formula & space group & method & electron polaron mass [m₀] \\
\hline
Sr2BiGaTe5 & Cmm2 & ML-r2SCAN+rVV10 and r2SCAN & 0.22 \\